Provenance: each value below was estimated by a machine-learned model emulating the named method, and none was calculated or measured. Some random noise has been added.

Checked the estimated r2SCAN segregation energy (negative when the best interface site is more stable than a site inside the semiconductor) for an interstitial Sc atom at the junction of amorphous ScTaO4 and SiGe(001) (remark: an idealized interface; a learned potential made the glass) and got about -4.7 eV.
For reference, the estimated HSE06 pairing energy (isolated neutral defects minus neutral pair, positive if bound) for the S-on-O substitution and interstitial Pt in adjacent positions in the β-Ga2O3 lattice is -0.10 eV.
If estimated HSE06 is used for the 1NN complex of Cl substituting for N with an interstitial Cu atom in bulk hexagonal BN, the resulting pair binding energy (neutral charge states, negative if unbound) is 2.6 eV.
Next is the Sb_Si substitutional defect sitting between the PdGa film and the Si(111) surface (remark: an idealized interface), where estimated r2SCAN puts the minimum segregation energy (interface minus semiconductor interior, at the most favourable site) at about -1.2 eV.
Property: work of adhesion (energy per area to part the interface into relaxed surfaces, leaving the impurity where the energy is lower); system: the Nb(110)/Ta-ended CuAl2-type Ta2B(001) interface with B at a dose of 4.5e14 cm^-2 (remark: this method has passed no lab check, and failed one on pairs that react); estimated r2SCAN+rVV10 value: about 4.9 J/m2.
Our estimated r2SCAN+rVV10 estimate of the separation energy per unit area (after relaxation, impurity kept on the side that minimizes the energy) for a film of Au(111) on Ti-ended TiB2(0001) (aluminium diboride structure) with 1.3e15 Al atoms per square centimetre at the interface (remark: this method has passed no lab check, and failed one on pairs that react) is about 2.7 J/m2.
The neutral-state binding energy for a defect pair in SiGe with substitutional Pt on the Ge site next to one Cu atom in place of a host Si atom, according to estimated HSE06, is about 0.43 eV.
Within estimated HSE06, the neutral complex binding energy for a pair of adjacent defects in 3C-SiC comprising a single Sb atom replacing C and the Ge_Si substitutional defect comes to 0.41 eV.
Next is the nearest-neighbour configuration of the Mn interstitial and As substituting for Ti in TiO2 (I41/amd), where estimated HSE06 puts the neutral-pair binding energy at about 0.46 eV.
Modelling the Al(111)/Zr-ended ZrB2(0001) (aluminium diboride structure) junction incorporating Mg at 6.6 atoms per nm² (remark: this method has passed no lab check, and failed one on pairs that react) with estimated r2SCAN+rVV10, one finds that the separation energy per unit area (after relaxation, impurity kept on the side that minimizes the energy) is about 2.61 J/m2.
